Estimates, from a fitted model

Columns: ML-estimated band gap [eV]; ML-estimated elastic modulus E [GPa]; ML-estimated highest phonon frequency [THz]
BaNb1.5Ta0.5V2O11 | 2.2 92 30.1
SnKBS4 | 2.7 26.5 22.9
LaCrCaO4 | 3.2 205 21.0
P4N3I11 | 2.2 14.9 25.2
In1.9Ga0.1S3 | 2.2 60 11.1
Cu0.004Ag0.006Bi2SeS2 | 0.65 53 7.61
NaTlS2 | 2.1 35.0 9.69
Cs3Sb0.76Bi1.24Br9 (No. 164) | 2.4 18.4 6.19
BaLi2Sn0.08Ge0.92Se4 | 2.4 43.9 11.5
Tl1.84Rb0.16TeI6 | 1.5 18.0 4.81
K0.47Li0.53AsO3 | 5.0 71 28.6
Cu1.96Zn0.99Ge0.28Hf0.74Se3.84S0.16 | 1.6 62 9.10
Cu2Zn0.2Cd0.8SnS4 | 1.4 68 10.6
Sb6Pd4S13 | 1.2 33.1 11.0
Nd3Si2O0.16S7.84I | 2.9 64 18.6
RbMgBi (P4/nmm) | 0.04 32.8 7.14
Cd0.85Mg0.15Ga2S4 | 3.4 61 11.4
Cs0.9Rb0.1Nb3Se2O12 | 3.5 84 29.2
Al0.59Ga0.41N | 4.7 303 23.2
ScH6N2Br0.01Cl2.99 | 4.8 23.2 84.5
Al0.95Ga0.05Sb0.22As0.78 | 1.8 95 11.5
RbCu0.85Na0.15HfS3 | 1.6 61 10.7
TbNa3O3 | 4.4 99 15.7
Sr1.97Ba0.03Br2O | 4.9 42.3 10.9
TlPH4Cl4 | 4.5 10.9 64.4
Ag3Cd2Y2CsTe7 | 1.3 37.9 5.45
PdHgK4Cl10 | 2.0 19.8 9.96
CoFeO3 (No. 62) | 1.4 244 19.4
Y3OsO7 | 1.4 205 24.0
LaFeTe6Ir (No. 149) | 0.13 73 6.04
CsZr0.17W1.83O6 | 3.3 100 30.4
Cs2Ti0.14Sn0.86I6 (No. 225) | 1.1 13.2 5.70